BaNiTcP2 in I-4m2 was studied in ML-r²SCAN (remark: probably metallic, and in good metals electrons carry most of the heat), where its amorphous limit of the lattice thermal conductivity equals 0.795 W m-1 K-1.
P2HC2IN in Pm was studied in ML-r2SCAN+rVV10, where its amorphous limit of the lattice thermal conductivity equals 0.610 W m-1 K-1.
Within ML-r²SCAN, CaNi6Zn6 in Immm (remark: probably metallic, and in good metals electrons carry most of the heat) is found to have an amorphous limit of the lattice thermal conductivity of 1.04 W m-1 K-1.
Within ML-r²SCAN, LuAgS2 in Pnma is found to have an amorphous limit of the lattice thermal conductivity of 0.597 W m-1 K-1.